# Surrogate-model predictions for possibly hypothetical materials (not first-principles results)

Crystal  Space group  System  Theory  Remark  Result
MnRh3  P63/mmc  Rh and Mn on each other's sites, charge: 0  ML-r2SCAN  -  close anti-site pair energy 0.20 eV
AlGaN2(10-10)–LaSi interface  -  -  ML-r2SCAN with HSE06 band edges  this method failed a lab check  φBn 1.74 eV
amorphous Ba86Fe8Si6 oxide  -  -  ML-r2SCAN  a learned potential made the glass  static k value 17.2
PbCuScTe3  Cmcm  (010) surface  ML-r2SCAN+rVV10  -  E_vac − E_VBM 3.93 eV
NaDyO2  R-3m  O_i  ML-HSE06  further charges may be stable; 4f levels left out  donor level (+/0) above Ev 0.73 eV
non-crystalline Ag18Ge29Te36S17  -  -  ML-r2SCAN with HSE06's shift  a learned potential made the glass; this method failed a lab check  estimated Tauc band gap 0.47 eV
rock-salt MgO(100) on top of cubic ScPdSb(110)  -  -  ML-r2SCAN+rVV10 with HSE06 band edges  -  barrier height for holes going from MgO to ScPdSb -3.91 eV
Zn2AlB5  R-3m  (0001) surface  ML-r2SCAN  -  workfunction 4.55 eV